At the ML-r²SCAN level, Ni3La3(AlO3)5 (space group P63mc) shows a F_vib(100 K) of 71.5 meV/atom.

According to ML-r2SCAN+rVV10, ordered Mg₀.₇₅Zn₀.₂₅Te (space group P4̄3m) has a F_vib(100 K) of 21.2 meV/atom.

According to ML-r2SCAN+U, Mg₂CoTaO₆ (space group Fm3̄m) has a F_vib(100 K) of 72.7 meV/atom.

At the ML-r2SCAN+rVV10 level, Ca₃PAu₃ (space group Fdd2) shows a F_vib(100 K) of 16.3 meV/atom.